Estimates for ideal, clean interfaces

AlB2-type ThNi<sub>2</sub>(0001) on L12 ThRh<sub>3</sub>(100) by surrogate r2SCAN+rVV10 => ideal work of separation (W<sub>sep</sub>) 4.69 J/m²
CsCl-type ErMg(110) on 413 MAX phase AlTi<sub>4</sub>N<sub>3</sub>(0001) by surrogate r2SCAN+rVV10 => ideal work of separation (W<sub>sep</sub>) 3.15 J/m²
TiSi<sub>2</sub>(001) (Fddd) on orthorhombic YCuS<sub>2</sub>(100) by surrogate r2SCAN+rVV10 (remark: this method failed a lab check: work of separation) => ideal work of separation (W<sub>sep</sub>) 1.01 J/m²
cubic ZnTe(110) on rhombohedral RbSmO<sub>2</sub>(10-14) by surrogate r2SCAN+rVV10 => ideal work of separation (W<sub>sep</sub>) 0.46 J/m²
tetragonal ZrAl<sub>3</sub>(001) on cubic KMgF<sub>3</sub>(100) by surrogate r2SCAN+rVV10 (remark: this method failed a lab check: work of separation) => ideal work of separation (W<sub>sep</sub>) 0.67 J/m²
trigonal NiTe<sub>2</sub>(0001) on hexagonal Cr<sub>2</sub>AlC(0001) by surrogate r2SCAN+rVV10 => ideal work of separation (W<sub>sep</sub>) 2.67 J/m²
hexagonal WB<sub>2</sub>(0001) on hexagonal LaZn<sub>5</sub>(0001) by surrogate r2SCAN+rVV10 => ideal work of separation (W<sub>sep</sub>) 4.09 J/m²
R-3m RbHoS2(10-14) on Cmc21 Si2N2O(100) by surrogate r2SCAN+rVV10 => ideal work of separation (W<sub>sep</sub>) 1.32 J/m²
Fm-3m ZrB12(110) on Fm-3m Ir(111) by surrogate r2SCAN+rVV10 => ideal work of separation (W<sub>sep</sub>) 5.76 J/m²
tetragonal Pt<sub>2</sub>Si(100) on orthorhombic Hf<sub>3</sub>AlN(021) by surrogate r2SCAN+rVV10 => ideal work of separation (W<sub>sep</sub>) 4.06 J/m²
I4/mmm MoSi2(110) on P6/mmm ThIr5(11-21) by surrogate r2SCAN+rVV10 => ideal work of separation (W<sub>sep</sub>) 4.35 J/m²
RuAl(110) deposited on Mo<sub>2</sub>N(100) by surrogate r2SCAN+rVV10 (remark: this method has passed no lab check, and failed one on pairs that react) => separation work 3.83 J/m²
hexagonal SrPd<sub>5</sub>(11-21) on orthorhombic Ge<sub>2</sub>ON<sub>2</sub>(010) by surrogate r2SCAN+rVV10 (remark: this method failed a lab check: work of separation) => ideal work of separation (W<sub>sep</sub>) 2.42 J/m²
orthorhombic Ba<sub>2</sub>ZnSb<sub>2</sub>(010) on tetragonal AgYTe<sub>2</sub>(001) by surrogate r2SCAN+rVV10 => ideal work of separation (W<sub>sep</sub>) 0.66 J/m²
Cmcm YGe(001) on P-6m2 ZrTe(10-10) by surrogate r2SCAN+rVV10 => ideal work of separation (W<sub>sep</sub>) 0.95 J/m²
orthorhombic CuSe<sub>2</sub>(010) on cubic Si(100) by surrogate r2SCAN+rVV10 (remark: this method failed a lab check: work of separation) => ideal work of separation (W<sub>sep</sub>) 2.63 J/m²
orthorhombic BaMgF<sub>4</sub>(010) on monoclinic Cu<sub>2</sub>SiS<sub>3</sub>(010) by surrogate r2SCAN+rVV10 => ideal work of separation (W<sub>sep</sub>) 0.44 J/m²
tetragonal TmOI(001) on cubic AlP(100) by surrogate r2SCAN+rVV10 => ideal work of separation (W<sub>sep</sub>) 0.49 J/m²
Pm-3m BaNbO3(100) on P-3m1 Co2AlSi2(01-11) by surrogate r2SCAN+rVV10 => ideal work of separation (W<sub>sep</sub>) 1.65 J/m²
cubic MgSe<sub>2</sub>(100) on monoclinic Y<sub>2</sub>Si<sub>2</sub>O<sub>7</sub>(010) by surrogate r2SCAN+rVV10 => ideal work of separation (W<sub>sep</sub>) 0.68 J/m²
Fe2P-type Pd<sub>2</sub>Si(11-21) on rhombohedral Sr<sub>3</sub>P<sub>2</sub>O<sub>8</sub>(0001) by surrogate r2SCAN+rVV10 (remark: this method failed a lab check: work of separation) => ideal work of separation (W<sub>sep</sub>) 0.74 J/m²
P63/mmc Hf2S(0001) on Fm-3m MgO(100) by surrogate r2SCAN+rVV10 (remark: this method failed a lab check: work of separation) => ideal work of separation (W<sub>sep</sub>) 1.32 J/m²
R-3m TlBiS2(10-14) on C2/m Ga2O3(100) by surrogate r2SCAN+rVV10 => ideal work of separation (W<sub>sep</sub>) 0.56 J/m²
cubic SnF<sub>3</sub>(100) on loellingite FeAs<sub>2</sub>(101) by surrogate r2SCAN+rVV10 => ideal work of separation (W<sub>sep</sub>) 0.54 J/m²
cubic RhSi(110) on orthorhombic Rb<sub>2</sub>PtS<sub>2</sub>(001) by surrogate r2SCAN+rVV10 (remark: this method failed a lab check: work of separation) => ideal work of separation (W<sub>sep</sub>) 0.52 J/m²
Pnma IrSi(010) on R-3m B6As(0001) by surrogate r2SCAN+rVV10 (remark: this method failed a lab check: work of separation) => ideal work of separation (W<sub>sep</sub>) 3.96 J/m²
cubic Cu<sub>3</sub>Au(100) on orthorhombic TiGe<sub>2</sub>(010) by surrogate r2SCAN+rVV10 => ideal work of separation (W<sub>sep</sub>) 2.9 J/m²
face-centered cubic Pt(100) on tetragonal YSi<sub>2</sub>(101) by surrogate r2SCAN+rVV10 => ideal work of separation (W<sub>sep</sub>) 4.83 J/m²
cubic Ca(100) on TaN(11-20) (P-62m) by surrogate r2SCAN+rVV10 => ideal work of separation (W<sub>sep</sub>) 2.5 J/m²
trigonal Ge<sub>2</sub>Sb<sub>2</sub>Te<sub>5</sub>(0001) on trigonal InSiTe<sub>3</sub>(0001) by surrogate r2SCAN+rVV10 => ideal work of separation (W<sub>sep</sub>) 0.33 J/m²
monoclinic Ta<sub>2</sub>Te<sub>3</sub>(20-1) on β-Co(110) by surrogate r2SCAN+rVV10 => ideal work of separation (W<sub>sep</sub>) 1.3 J/m²
D03-ordered Fe<sub>3</sub>Al(100) on hexagonal MoSe<sub>2</sub>(0001) by surrogate r2SCAN+rVV10 (remark: this method failed a lab check: work of separation) => ideal work of separation (W<sub>sep</sub>) 1.22 J/m²